Crystal; Theory; Valence band offset E_v(SnSe) − E_v(SnO2) [eV]
SnSe(100) (Pnma)/SnO2(110) (P4_2/mnm), fit 3; ML-r2SCAN+rVV10 with HSE06 band edges; 3.09